Estimates, from a fitted model

Table. ML-estimated band gap [eV].
cesium zinc tungsten oxide CsZn0.1W1.9O6, 3.26
magnesium lanthanum bismuth sulfide Mg2LaBiS5, 1.70
Tl0.94Cu0.06SbS2, 1.55
cesium niobium molybdenum oxide CsNbMo2O7, 1.44
INbSe2O7, 2.88
cadmium indium tin sulfide CdIn2SnS5, 1.77
CuNaSe0.14S1.86, 1.36
K2.4Rb1.6BaGe3O9 (C2), 4.57
In0.9Al0.1GaCuS3.5, 2.05
Rb2SnBr5.3I0.7, 2.19
gallium scandium nitride Ga0.8Sc0.2N, 3.56
LiSrSiO3Cl, 6.99
BiSI0.85Cl0.15, 1.57
MnSe(InO4)2, 2.61
Sn0.1Ba0.9Ga2GeSe6, 2.29
NaSm(SbSe3)2, 1.06